Neural-network predictions for possibly hypothetical materials (not simulated directly):

[ML-r2SCAN meta-GGA] ordered Sr0.75Ca0.25Ga in P4/mmm: reflectivity at 550 nm = 63.5 %
[ML-r2SCAN meta-GGA] Ge8Cu2Al in C2/m: reflectivity at 550 nm = 48.0 %
[ML-r2SCAN meta-GGA] Ti2Ag6PtAu2 in Amm2: reflectivity at 550 nm = 55.7 %
[ML-r2SCAN meta-GGA] Sr8NiPd2 in C2/m: reflectivity at 550 nm = 56.4 %
[ML-r2SCAN meta-GGA] SnBiPaO2 in I4mm: reflectivity at 550 nm = 42.2 %
[ML-r2SCAN+rVV10] Sr2Rh2SnGe in P4mm: reflectivity at 550 nm = 45.0 %
[ML-r2SCAN meta-GGA] Ba6Sc2RhNi in P4mm: reflectivity at 550 nm = 48.0 %
[ML-r2SCAN meta-GGA] RuPd4Zn2Ge in Im-3m: reflectivity at 550 nm = 57.9 %
[ML-r2SCAN meta-GGA] LaFe2GaZn in I-4m2: reflectivity at 550 nm = 55.9 %
[ML-r2SCAN meta-GGA] CeAu2Si2 in I4/mmm: reflectivity at 550 nm = 50.5 %
[ML-r2SCAN meta-GGA] SrAlSn4 in Cmcm: reflectivity at 550 nm = 68.6 %
[ML-r2SCAN meta-GGA] Ti21VGa7Pd5Au18 in Fd-3m: reflectivity at 550 nm = 52.5 %
[ML-r2SCAN meta-GGA] Sr2IrBe6 in P-3m1: reflectivity at 550 nm = 46.9 %
[ML-r2SCAN meta-GGA] Zr5Sn3 in C2/m: reflectivity at 550 nm = 48.6 %
[ML-r2SCAN meta-GGA] Ta3Ir4Te in Pmmm: reflectivity at 550 nm = 51.4 %
[ML-r2SCAN meta-GGA] Nb4Mg3Pd in P4/mmm: reflectivity at 550 nm = 58.5 %
[ML-r2SCAN meta-GGA] La8RuZn2 in C2/m: reflectivity at 550 nm = 64.8 %
[ML-r2SCAN meta-GGA] Ba3Ge4In4 in Immm: reflectivity at 550 nm = 53.7 %
[ML-r2SCAN meta-GGA] Pd3AuAl2 in P2_1/m: reflectivity at 550 nm = 57.3 %
[ML-r2SCAN meta-GGA] Sr3Ga3Al8 in Immm: reflectivity at 550 nm = 63.9 %
[ML-r2SCAN meta-GGA] Ca16Ti4CuSn2Pd8 in P4/mmm: reflectivity at 550 nm = 54.5 %
[ML-r2SCAN+rVV10] BiSnTe in P4/nmm: reflectivity at 550 nm = 73.5 %
[ML-r2SCAN meta-GGA] Sr2MgSiO in P4/mmm: reflectivity at 550 nm = 39.1 %
[ML-r2SCAN meta-GGA] Ti4Al8VMo in P2_1/c: reflectivity at 550 nm = 52.2 %